Estimated by a model fitted to DFT

Li on Be's site next to Na on Be's site in wurtzite BeO (P63mc) was studied in ML-estimated HSE06, where its association energy for Li_Be(0) + Na_Be(+1) → Li_Be–Na_Be(+1) equals 0.81 eV. The P_As-H_i pair in zinc-blende AlAs (F-43m) was studied in ML-HSE06 (remark: shallow levels aren't counted), where its position of the +1/-1 level above the VBM equals 1.08 eV. Within surrogate HSE06, a Cu atom occupying a Ce site next to an extra, interstitial Cr atom in fluorite CeO2 (remark: shallow levels aren't counted) is found to have a location of ε(+1/0) above the valence band edge of 1.98 eV. The 1NN complex of one Zr atom in place of a host Si atom with a vacant Si site in HfSiO4 (I41/amd) was studied in ML-estimated HSE06, where its energy gain upon Zr_Si(0) + v_Si(0) → Zr_Si–v_Si(0) equals 0.74 eV. Within ML-estimated r2SCAN, the Au interstitial carrying total charge +1 in rhombohedral LaAlO3 is found to have a migration enthalpy of 1.21 eV. Within estimated HSE06, the first-neighbour pair formed by Ti substituting for W and Si occupying one W site in 2H-WSe2 (P63/mmc) (remark: shallow levels aren't counted) is found to have a transition level above valence band (0/-1) of 0.12 eV. A complex of the H interstitial and interstitial Cr at nearest-neighbour separation in β-Si3N4 was studied in estimated HSE06, where its binding energy of the neutral pair equals 2.7 eV. One N atom in an interstitial position as a nearest neighbour of Ag occupying one Si site in 4H-SiC was studied in surrogate HSE06 (remark: shallow levels aren't counted), where its +1/0 level relative to the VBM equals 0.51 eV.